Properties predicted by machine learning for materials that may not exist (not simulated directly):

monoclinic Sc3Pd2Fe2 (C2/m)
functional: ML-r²SCAN
maximum ρλ over the transport axes: 32.6 ×10⁻¹⁶ Ω m²

rhombohedral ordered Ti3NbAl0.5Ga0.5Ge7 (R3)
functional: ML-r²SCAN
maximum ρλ over the transport axes: 34.6 ×10⁻¹⁶ Ω m²

orthorhombic GaCuNiZr2 (Imm2)
functional: ML-r²SCAN
maximum ρλ over the transport axes: 20.2 ×10⁻¹⁶ Ω m²

La4Y2Al8Zn9Sn3 (P-4m2)
functional: ML-r²SCAN
maximum ρλ over the transport axes: 61 ×10⁻¹⁶ Ω m²

Ag2ZrIn (P4/mmm)
functional: ML-r²SCAN
maximum ρλ over the transport axes: 15.9 ×10⁻¹⁶ Ω m²

tetragonal AlRh2Hf (P4/mmm)
functional: ML-r²SCAN
maximum ρλ over the transport axes: 28.1 ×10⁻¹⁶ Ω m²

orthorhombic Cr3Al4Hf3B2 (Pma2)
functional: ML-r²SCAN
maximum ρλ over the transport axes: 91 ×10⁻¹⁶ Ω m²

tetragonal IrMnSrAs2 (I-4m2)
functional: ML-r²SCAN
maximum ρλ over the transport axes: 45.2 ×10⁻¹⁶ Ω m²